| crystal | space group | case | theory | remark | result |
|---|---|---|---|---|---|
| Co2In(11-20) surface | P63/mmc | - | ML-DFT-r2SCAN | - | specific surface energy 1.22 J/m^2 |
| Ca3LaY3Cu4Te12As | P21/c | - | ML-r²SCAN+rVV10 | - | shear modulus of elasticity 24.9 GPa |
| ordered Sr3.5Ca0.5AlAg3 | R-3 | - | ML-DFT-r2SCAN | - | plasma energy 2.17 eV |
| AlPSe2S2 | P222 | (311) surface | ML-r²SCAN+rVV10 | - | ionisation energy 5.94 eV |
| Mg2Sn | P-62m | (11-21) surface | ML-DFT-r2SCAN | - | specific surface energy 0.60 J/m^2 |
| ZrS3 | P21/m | N_S | ML-DFT-HSE06 | further charges may be stable | acceptor ionization energy (0/-1) 1.23 eV |
| tetragonal NbLaO4 | - | F_O | ML-DFT-HSE06 | further charges may be stable | (+1/0) level relative to the valence band maximum 4.38 eV |
| Y–Fe–Co–Nb amorphous alloy (32 at.% Y, 30 at.% Fe, 21 at.% Co and 17 at.% Nb) | - | - | ML-DFT-r2SCAN | a learned potential made the glass | material density 6.43 g/cm³ |